Estimated by a model fitted to DFT

P-62m Pd2Si(0001) on P21/c MoO2(010) | estimated r²SCAN+rVV10 | work of separation: 1.42 J m⁻²